## monoclinic ZrTe3 (001) on orthorhombic SrY2O4 (100)
ML-r2SCAN+rVV10 results
remark: this method failed a lab check
work of separation: 0.4 J/m²

## cubic Cu (100) on rhombohedral KErTe2 (10-14)
ML-r2SCAN+rVV10 results
remark: this method failed a lab check
work of separation: 1.1 J/m²

## P42/mnm MoO2(101) on C2/m CuAl(001)
ML-r2SCAN+rVV10 results
remark: this method failed a lab check
work of separation: 2.3 J/m²

## hexagonal Be (0001) on cubic YP (100)
ML-r2SCAN+rVV10 results
remark: this method failed a lab check
work of separation: 1.4 J/m²

## cubic HfB12 (111) on tetragonal ZnAl2Se4 (100)
ML-r2SCAN+rVV10 results
remark: this method failed a lab check
work of separation: 1.1 J/m²

## monoclinic TiS3 (001) on trigonal CaMg2N2 (10-11)
ML-r2SCAN+rVV10 results
remark: this method failed a lab check
work of separation: 0.7 J/m²

## cubic RbBr (100) on cubic TaN (100)
ML-r2SCAN+rVV10 results
remark: this method failed a lab check
work of separation: 0.4 J/m²

## trigonal Se (10-10) on monoclinic Cu2SnS3 (010)
ML-r2SCAN+rVV10 results
remark: this method failed a lab check
work of separation: 0.4 J/m²

## monoclinic Ni3Sn4 (001) on tetragonal GeO2 (100)
ML-r2SCAN+rVV10 results
remark: this method failed a lab check
work of separation: 0.8 J/m²

## cubic Cu (111) on cubic Sc3InN (100)
ML-r2SCAN+rVV10 results
remark: this method failed a lab check
work of separation: 2.7 J/m²

## orthorhombic ZrPtGe (100) on hexagonal CdS (10-10)
ML-r2SCAN+rVV10 results
remark: this method failed a lab check
work of separation: 2.1 J/m²

## tetragonal MgF2 (100) on rhombohedral NiCl2 (0001)
ML-r2SCAN+rVV10 results
remark: this method failed a lab check
work of separation: 0.2 J/m²

## Hf3SnO8 (001) (I-42m) on tetragonal ZnP2 (001)
ML-r2SCAN+rVV10 results
remark: this method failed a lab check
work of separation: 0.9 J/m²

## hexagonal Ti2AlN (0001) on hexagonal Ta2GaC (0001)
ML-r2SCAN+rVV10 results
remark: this method failed a lab check
work of separation: 5.7 J/m²

## orthorhombic BaPdS2 (010) on orthorhombic LaYO3 (100), fit 2
ML-r2SCAN+rVV10 results
remark: this method failed a lab check
work of separation: 0.7 J/m²

## cubic PtIn2 (111) on HgZnTe2 (100) (P-4m2) [zincblende (110)]
ML-r2SCAN+rVV10 results
remark: this method failed a lab check
work of separation: 0.8 J/m²

## orthorhombic LaScO3 (100) on cubic BaO (100)
ML-r2SCAN+rVV10 results
remark: this method failed a lab check
work of separation: 0.8 J/m²

## Fm-3m YSe(100) on P6/mmm YGa2(10-11), fit 4
ML-r2SCAN+rVV10 results
remark: this method failed a lab check
work of separation: 1.3 J/m²

## Ia-3 Gd2O3(110) on P63/m PrBr3(11-20)
ML-r2SCAN+rVV10 results
remark: this method failed a lab check
work of separation: 0.3 J/m²

## cubic Xe (100) on tetragonal Ba2SnO4 (001), fit 2
ML-r2SCAN+rVV10 results
remark: this method failed a lab check
work of separation: 0.1 J/m²

## hexagonal Ti2AlN (10-10) on trigonal Te (10-10)
ML-r2SCAN+rVV10 results
remark: this method failed a lab check
work of separation: 1.4 J/m²

## Pnma IrGe(011) on Cm AlGa3N4(010) [wurtzite (11-20)]
ML-r2SCAN+rVV10 results
remark: this method failed a lab check
work of separation: 1.8 J/m²

## cubic Cu3NbS4 (110) on hexagonal MoTe2 (0001)
ML-r2SCAN+rVV10 results
remark: this method failed a lab check
work of separation: 0.4 J/m²

## monoclinic PbTi3O7 (001) on orthorhombic Y3TaO7 (100)
ML-r2SCAN+rVV10 results
remark: this method failed a lab check
work of separation: 1.7 J/m²

## tetragonal WO3 (001) on tetragonal CuInSe2 (103)
ML-r2SCAN+rVV10 results
remark: this method failed a lab check
work of separation: 0.6 J/m²

## P3121 GeO2(10-11) on P212121 Ag2GeO3(011)
ML-r2SCAN+rVV10 results
remark: this method failed a lab check
work of separation: 1.7 J/m²

## P63/mmc V2AlC(10-10) on C2/m CuAl(11-2)
ML-r2SCAN+rVV10 results
remark: this method failed a lab check
work of separation: 2.4 J/m²

## cubic BaO (100) on rhombohedral RbLaSe2 (0001)
ML-r2SCAN+rVV10 results
remark: this method failed a lab check
work of separation: 0.3 J/m²

## cubic NdS (100) on orthorhombic NiGe (001)
ML-r2SCAN+rVV10 results
remark: this method failed a lab check
work of separation: 1.7 J/m²

## cubic TaC (100) on cubic HoTe (100)
ML-r2SCAN+rVV10 results
remark: this method failed a lab check
work of separation: 1.3 J/m²

## monoclinic Nb2Se3 (10-1) on cubic V3Si (100)
ML-r2SCAN+rVV10 results
remark: this method failed a lab check
work of separation: 2.0 J/m²

## tetragonal TaO2 (100) on cubic La2O3 (110)
ML-r2SCAN+rVV10 results
remark: this method failed a lab check
work of separation: 1.3 J/m²